Estimates, from a fitted model

# ML-estimated Debye temperature [K]; ML-estimated atomic volume [Å³]; ML-estimated ΔH_f [eV/atom]
Ba2Cr3Ag7Te4S6: 165 24 -0.70
Nd2TeP3: 284 24 -1.3
Cu2.97Ag0.03SbSe4: 237 23 -0.22
NdAg12Ge6: 228 18.0 -0.09
Nb0.4Cr1.6GeC: 453 11.9 -0.22
Mn3Ge2S6 (P-31c): 264 20 -0.75
DySn6Ga6: 243 23 -0.20
SrLi3La3CdBi8: 165 29 -0.77
Tm-124 (Ba2Tm(CuO2)4): 336 13.4 -2.0
SrCdGe3: 247 23 -0.31
Ba3NiSb5 (P63/mcm): 190 32 -0.9
Hg2Os1.99Re0.01O7: 267 12.8 -1.0
MnInSi: 329 16.8 -0.14
NaIr2Si2: 302 16.0 -0.61
Sm2Si2Fe2C: 393 16.3 -0.64
Cu0.027Li0.273TaS2: 260 18.4 -1.3
AlCd2AsN4: 475 12.8 -0.32
SrMnOsO5: 351 12.8 -2.0
Y0.2MgPd1.25Sb0.8 (F-43m, no. 216): 277 19.1 -0.76
OGeSb: 242 22 -0.8
Cr3Co7: 552 11.1 0.06
YGe2Ir2: 266 17.3 -0.8
K2ZrS3: 244 27 -1.7
Hf4Pt2O: 205 16.9 -1.5